According to ML-r²SCAN, Ca2Ta4Al5FeNi8 (P4/mmm) has a Drude plasma frequency of 2.93 eV.

At the ML-r²SCAN level, NiTa24S49 (Cm, no. 8) shows a Drude plasma frequency of 1.19 eV.

According to ML-r2SCAN+rVV10, Ba2MnNi (R3m, no. 160) has a Drude plasma frequency of 1.98 eV.

According to ML-r2SCAN+rVV10, BaCu2AsTe4 (I222) has a Drude plasma frequency of 1.99 eV.

According to ML-r²SCAN, Y15Co6Pd2Au (I4/mcm, no. 140) has a Drude plasma frequency of 1.49 eV.

According to ML-r²SCAN, WPdPt2 (P4/mmm, no. 123) has a Drude plasma frequency of 6.32 eV.

According to ML-r2SCAN, from the Fermi surface, Zr3Rh5 (Pmmm) has a mean plasma frequency of 3.29 eV.

At the ML-r²SCAN level, Hf5Ni4Ga (P4/mmm, no. 123) shows a Drude plasma frequency of 3.90 eV.

According to ML-r²SCAN, Zr4IrCu (Cmmm, no. 65) has a Drude plasma frequency of 3.54 eV.

According to ML-r²SCAN, ScNi4Zn2 (I4/mmm, no. 139) has a Drude plasma frequency of 4.04 eV.

At the ML-r²SCAN level, Hf9Zr3ZnIr6Pd3Rh2 (P4/mmm, no. 123) shows a Drude plasma frequency of 4.27 eV.

According to ML-r²SCAN, TiV2C (Fm-3m, no. 225) has a Drude plasma frequency of 3.24 eV.